Formula; Functional; Remark; Density [g/cm³]
amorphous Ge24In5Se35Te36; ML-r²SCAN+rVV10; a learned potential made the glass; 5.0
glassy SrO–SiO2–Y2O3 (55.9 mol% SrO, 32.4 mol% SiO2, 11.7 mol% Y2O3); ML-r²SCAN+rVV10; a learned potential made the glass; 4.2
glassy Al0.53Pb0.36Zr0.11O0.66N0.48; ML-r²SCAN+rVV10; a learned potential made the glass; 5.6
melt-quenched amorphous Fe56Co29B15 (at.%); ML-r2SCAN; a learned potential made the glass; 7.8